Neural-network predictions for real and hypothetical materials.

With ML-r2SCAN with hybrid band edges, we obtain for the amorphous Si₀.₇Ti₀.₃O₂/Ge insulator-semiconductor interface (remark: a learned potential made the glass; this method failed a lab check) a conduction-edge offset (barrier for electrons) of 2.54 eV.
Calculations on the (112) surface of SrPdNi [Pnma] with ML-r2SCAN+rVV10 yield a work function of 2.97 eV.
Calculations on a β-In₂O₃/β-(Al₀.₂₅Ga₀.₇₅)₂O₃ heterostructure on β-Ga₂O₃(2̄01) with an ML model of a dielectric-dependent hybrid + SOC (remark: this method failed a lab check) yield a ΔE_v (first layer relative to the second layer) of 0.66 eV.
Calculations on Au₂Mo₂CO₂ [P3̄m1, no. 164] with ML-r²SCAN yield a shear elastic modulus of 56 GPa.
With ML-r2SCAN with HSE06 band edges, we obtain for NiZn/F-terminated diamond (111) (remark: this method failed a lab check) an n-type Schottky barrier height of 0.69 eV.
Calculations on TiHo₂Te₃As [F4̄3m, no. 216] with ML-r2SCAN+rVV10 yield a plasma frequency ω_p of 0.87 eV.
Calculations on CuPd (110) in contact with LiYF₄ (101) with ML-r2SCAN+rVV10 with HSE06 band edges yield an n-type Schottky barrier height of 4.57 eV.
Calculations on Fe–Co–Zr–Zn glass (51 at.% Fe, 34 at.% Co, 11 at.% Zr and 4 at.% Zn) with ML-r²SCAN (remark: a learned potential made the glass) yield a formation energy per atom (E_form) of 0.02 eV per atom.
Calculations on Li₅SbAu₃S₉I₂Br₃ [Pnnm, no. 58] with ML-r²SCAN yield a hole effective mass m_h* of 1.64 m_0.
Calculations on the amorphous Sc₀.₈B₀.₂O₁.₅/Ge insulator-semiconductor interface with ML-r2SCAN with hybrid band edges (remark: a learned potential made the glass; this method failed a lab check) yield a conduction-edge offset (barrier for electrons) of 2.92 eV.
Calculations on N on Te's site in SrBi2Te4 [Cmcm] with ML-r2SCAN with HSE06 band edges (remark: further charges may be stable) yield an acceptor ionization energy (0/-1) of 0.00 eV.
Calculations on BiOI monolayer/Sb (011̄2) with ML-r2SCAN+rVV10 yield an energy per unit area to separate the interface into unrelaxed slabs of 0.27 J/m².